A fitted model's guesses for real and hypothetical materials (not first-principles results).

| formula | symmetry | case | method | result |
|---|---|---|---|---|
| cubic Ti₃OF₃ | I-43m, #217 | (110)-oriented surface | ML-RPBE | CO adsorption energy (RPBE) -1.6 eV |
| orthorhombic MnCoAs₂ (manganese cobalt arsenide) | Pmc2₁, #26 | (012)-oriented surface | an ML model of the study of adsorption in HSE06+D4 (starting from r2SCAN's structures) | OH adsorption energy (HSE06+D4) -0.2 eV |
| La7In3N2 | Cmmm | (010) surface | ML-r2SCAN | adsorption energy E_ads of Cl at the r2SCAN level -2.7 eV |
| SiSe2 | I-42d | (110) surface | an ML model of the study of adsorption in HSE06 (starting from r2SCAN's structures) | H adsorption energy (HSE06) 0.5 eV |
| tetragonal La₂NiAgC (lanthanum nickel silver carbide) | P4/mmm, #123 | (001)-oriented surface | ML-RPBE | RPBE ΔE_ads(*H) -0.5 eV |
| monoclinic Fe₃Co₂Ge (iron cobalt germanide) | C2/m, #12 | (010)-oriented surface | an ML model of the study of adsorption in HSE06 (starting from r2SCAN's structures) | Cl adsorption energy (HSE06) -1.5 eV |
| tetragonal Y-Au compound YAu₂ | I4/mmm, #139 | (001)-oriented surface | an ML model of the study of adsorption in HSE06 (starting from r2SCAN+rVV10's structures) | CO adsorption energy (HSE06) -0.8 eV |
| cubic Ti-Pd-Pt-Ga compound TiPdPtGa | F-43m, #216 | (100)-oriented surface | ML-RPBE | RPBE ΔE_ads(*H) -0.3 eV |
| orthorhombic Co₄Pt₃WSi₁₆ (cobalt platinum tungsten silicide) | P222, #16 | (311)-oriented surface | ML-RPBE | RPBE ΔE_ads(*N) -0.4 eV |
| orthorhombic Sr-Ir compound Sr₂Ir₃ | Ibam, #72 | (011)-oriented surface | ML-r2SCAN | adsorption energy E_ads of Cl at the r2SCAN level -2.9 eV |
| tetragonal niobia | I-4, #82 | (100)-oriented surface | ML-RPBE | RPBE ΔE_ads(*H) -0.1 eV |
| DyTa4Hg5 | Cmmm | (110) surface | ML-RPBE | CO adsorption energy (RPBE) -1.8 eV |
| tetragonal Co-Ni-Os-Pt compound Co₄Ni₁₆OsPt₁₉ | I4, #79 | (121)-oriented surface | ML-RPBE | RPBE ΔE_ads(*S) -1.7 eV |
| orthorhombic La-Co-Au compound La₆Co₂Au | Immm, #71 | (013)-oriented surface | an ML model of the study of adsorption in HSE06 (starting from r2SCAN's structures) | O adsorption energy (HSE06) -3.0 eV |
| orthorhombic HfTa₅C₆ (hafnium tantalum carbide) | Aea2, #41 | (100)-oriented surface | ML-BEEF-vdW, on RPBE's structures | H adsorption energy (BEEF-vdW) 0.1 eV |
| hexagonal Zr-Al compound ZrAl₁₂ | P6₃/m, #176 | (10-14)-oriented surface | ML-RPBE | RPBE ΔE_ads(*N) -1.3 eV |